For Zr3Ir3Se4: ML-estimated volume resistivity ≈ 118 μΩ cm